The numbers that follow are not calculations or measurements: all are machine-learned estimates of what the specified method would give. Some random noise has been added.

Note that the surrogate r²SCAN+rVV10 film-substrate work of separation (including relaxation, with the impurity remaining on the surface where it is more stable) for the magnesium(0001)/V-terminated trivanadium silicide (001) (A15 structure) boundary decorated with 2.8e14 boron atoms per square centimetre (remark: this method has passed no lab check, and failed one on pairs that react) is 2.3 J/m2.
In surrogate r²SCAN, the impurity-modified work of separation associated with the tin(100)/tantalum nitride (10-11) (ε-TaN structure) stack with hydrogen impurities at 6.3e14 cm⁻² between the layers (remark: not checked against measurements) is 0.8 J/m2.
Note that the surrogate r²SCAN separation energy per unit area (after relaxation, impurity kept on the side that minimizes the energy) for sodium(110) in contact with Ru-terminated ruthenium monosilicide (111) (caesium chloride structure) across an interface containing 0.83 ML of hydrogen (remark: not checked against measurements) is 1.78 J/m2.
The surrogate r²SCAN relaxed separation work for the tungsten(110)/calcium fluoride (111) (fluorite structure) stack with oxygen at a coverage of 0.45 ML between the layers (remark: not checked against measurements) is 0.4 J/m2.
In the case of the copper(111)/indium oxide (01-12) (corundum structure) junction incorporating chlorine impurities at 2.4e14 cm⁻² (remark: this method failed a lab check: a work of adhesion's change between two substrates), the relaxed work of separation (cost per unit area of detaching the film, with the impurity on the more favourable face) from surrogate r²SCAN+rVV10 is 0.7 J/m2.
As for the tin(100)/vanadium nitride (001) (rock salt structure) boundary decorated with fluorine impurities at 8.0e14 cm⁻² (remark: not checked against measurements), the interfacial work of separation (both surfaces relaxed, impurity retained by the one that binds it more strongly) with surrogate r²SCAN comes out at 0.53 J/m2.
We report the surrogate r²SCAN+rVV10 relaxed adhesion energy (work per area to split the interface, minimized over which surface keeps the impurity) for CuAu(101)/lithium fluoride (001) (rock salt structure) with oxygen at 0.17 monolayer coverage between film and substrate (remark: this method failed a lab check: a work of adhesion's change between two substrates) as about 0.38 J/m2.
Applied to the nickel monoaluminide (110)/Y-terminated yttrium diboride (0001) (aluminium diboride structure) interface after the addition of magnesium at 1/2 monolayer coverage (remark: not checked against measurements), surrogate r²SCAN gives the impurity-modified work of separation as about 1.74 J/m2.
With exchange and correlation described by surrogate r²SCAN, the work of adhesion (energy per area to part the interface into relaxed surfaces, leaving the impurity where the energy is lower) for the interface between silver(111) and vanadium nitride (001) (rock salt structure) containing sulfur at 0.42 monolayer coverage (remark: not checked against measurements) is 0.8 J/m2.
Our surrogate r²SCAN estimate of the relaxed film-substrate work of separation for nickel(111) deposited over hydrogen at 8.4 atoms per nm² on alumina(11-20) (corundum structure) (remark: not checked against measurements) is about 0.5 J/m2.
System: B-terminated titanium diboride (0001) (aluminium diboride structure) covered first with 2/3 ML of aluminum and then with lithium(110) (remark: not checked against measurements); functional: surrogate r²SCAN; relaxed interfacial work of separation: 2.3 J/m2.
If you need the separation energy per unit area (after relaxation, impurity kept on the side that minimizes the energy) for a film of rhodium(001) on indium oxide (110) (bixbyite structure) with 1/4 ML of fluorine at the interface (remark: this method failed a lab check: a work of adhesion's change between two substrates), surrogate r²SCAN+rVV10 gives 1.73 J/m2.
System: the interface between niobium(110) and tantalum hemicarbide (01-11) (anti-CdI2 structure) containing a sheet density of 1.1e15 carbon atoms per cm² (remark: this method has passed no lab check, and failed one on pairs that react); functional: surrogate r²SCAN+rVV10; separation energy per unit area (after relaxation, impurity kept on the side that minimizes the energy): 3.6 J/m2.
If surrogate r²SCAN+rVV10 is used for dimolybdenum carbide (111) (ζ-Fe2N structure) coated with magnesium(0001), with chlorine at an areal density of 11.2 nm^-2 at the boundary (remark: this method has passed no lab check, and failed one on pairs that react), the resulting relaxed separation work (lower of the values for leaving the impurity on the film or on the substrate) is 0.89 J/m2.
